Approximate values from a learned model for materials that may not exist

NbCu2Pd4Pt9 (P1, #1) by ML-r²SCAN => imaginary part of the dielectric constant due to interband transitions at 1.5 eV 43.2
La6Fe9Sn17B4Au3 (R3m, #160) by ML-r²SCAN => imaginary part of the dielectric constant due to interband transitions at 1.5 eV 26.5
Sn3GeBRu3Rh3 (P4/mbm, #127) by ML-r²SCAN => imaginary part of the dielectric constant due to interband transitions at 1.5 eV 23.4
Ta51Nb2Se15S9 (P4mm, #99) by ML-r2SCAN+rVV10 => imaginary part of the dielectric constant due to interband transitions at 1.5 eV 26.4
ZrIr2Ga2 (I-43m, #217) by ML-r²SCAN => imaginary part of the dielectric constant due to interband transitions at 1.5 eV 17.0
MgTiPdIr (F-43m, #216) by ML-r²SCAN => imaginary part of the dielectric constant due to interband transitions at 1.5 eV 19.0
LaScRh2Ga2 (P-3m1) by ML-r²SCAN => imaginary part of the dielectric constant due to interband transitions at 1.5 eV 20.6
Mn4RhZn3 (P4/mmm) by ML-r²SCAN => imaginary part of the dielectric constant due to interband transitions at 1.5 eV 25.5
Hg4NiBi (C2/c, #15) by ML-r²SCAN => imaginary part of the dielectric constant due to interband transitions at 1.5 eV 33.0
Zr6Zn3Cu5NiAu (Fmm2, #42) by ML-r²SCAN => imaginary part of the dielectric constant due to interband transitions at 1.5 eV 27.0
TaNi4 (I4/m, #87) by ML-r²SCAN => imaginary part of the dielectric constant due to interband transitions at 1.5 eV 34.0
Sr4CaBi3 (Pmmm, #47) by ML-r²SCAN => imaginary part of the dielectric constant due to interband transitions at 1.5 eV 3.86
Mg5Ga2Al4 (Pbam, #55) by ML-r²SCAN => imaginary part of the dielectric constant due to interband transitions at 1.5 eV 39.2
Sc5Pd6Al (Immm, #71) by ML-r²SCAN => imaginary part of the dielectric constant due to interband transitions at 1.5 eV 8.4
BaRuSiAs2 (Cm) by ML-r²SCAN => imaginary part of the dielectric constant due to interband transitions at 1.5 eV 13.5
La3Rh12Ga (P4/mmm, #123) by ML-r²SCAN => imaginary part of the dielectric constant due to interband transitions at 1.5 eV 35.9